# A fitted model's guesses for materials that may not exist

Calculations on Ca3Zr10Ti3Co4Ni2 (#99) with ML-r2SCAN meta-GGA yield a lowest free-carrier plasma energy of 1.25 eV.

With ML-r2SCAN meta-GGA, we obtain for Cu2Ti3Fe2 (#12) a lowest free-carrier plasma energy of 2.33 eV.

Calculations on Ti3Pd2Pt3 (#71) with ML-r2SCAN meta-GGA yield a lowest free-carrier plasma energy of 2.29 eV.

With ML-r2SCAN meta-GGA, we obtain for La2Ti8Mn2Co11Sn (P-1) a lowest free-carrier plasma energy of 1.34 eV.

Calculations on Ca3LaZr2Zn4Pt2 (#12) with ML-r2SCAN meta-GGA yield a lowest free-carrier plasma energy of 1.87 eV.

Calculations on LaRhInGa2 (#25) with ML-r2SCAN meta-GGA yield a lowest free-carrier plasma energy of 3.11 eV.

Calculations on In6CaZn2 (C2/m) with ML-r2SCAN meta-GGA yield a lowest free-carrier plasma energy of 5.51 eV.

Calculations on Ta4ZnGa3 (#65) with ML-r2SCAN meta-GGA yield a lowest free-carrier plasma energy of 3.90 eV.

With ML-r2SCAN meta-GGA, we obtain for Eu3Co8Ir9Os6N6 (#1) a lowest free-carrier plasma energy of 1.14 eV.

With ML-r2SCAN meta-GGA, we obtain for TiTlSb (#129) a lowest free-carrier plasma energy of 1.93 eV.

With ML-r2SCAN meta-GGA, we obtain for Cu2Si (#71) a lowest free-carrier plasma energy of 6.54 eV.

With ML-r2SCAN meta-GGA, we obtain for Ru2GaB (#63) a lowest free-carrier plasma energy of 2.86 eV.

Calculations on TiAlGaCoIr5 (#115) with ML-r2SCAN meta-GGA yield a lowest free-carrier plasma energy of 2.88 eV.

Calculations on Nd2Co2Ga (#71) with ML-r2SCAN meta-GGA yield a lowest free-carrier plasma energy of 2.27 eV.

Calculations on YNiZn2Al (#44) with ML-r2SCAN meta-GGA yield a lowest free-carrier plasma energy of 5.25 eV.

With ML-r2SCAN meta-GGA, we obtain for Ca6MgZnAgSn2 (#123) a lowest free-carrier plasma energy of 2.64 eV.

Calculations on La2FeNi3Ge4 (#115) with ML-r2SCAN meta-GGA yield a lowest free-carrier plasma energy of 1.40 eV.

With ML-r2SCAN meta-GGA, we obtain for Zr3Cu4Zn4 (#12) a lowest free-carrier plasma energy of 2.68 eV.

Calculations on Cu8RhW2 (#164) with ML-r2SCAN meta-GGA yield a lowest free-carrier plasma energy of 3.75 eV.

With ML-r2SCAN meta-GGA, we obtain for Y8CuAs2 (#12) a lowest free-carrier plasma energy of 1.43 eV.

Calculations on Pd7SnAs2 (#139) with ML-r2SCAN meta-GGA yield a lowest free-carrier plasma energy of 3.60 eV.

Calculations on Ta2ReSi (P42/nbc) with ML-r2SCAN meta-GGA yield a lowest free-carrier plasma energy of 3.41 eV.

With ML-r2SCAN meta-GGA, we obtain for ZrNb2Sn (#129) a lowest free-carrier plasma energy of 2.91 eV.

With ML-r2SCAN meta-GGA, we obtain for La3AlPt (P21/m) a lowest free-carrier plasma energy of 1.99 eV.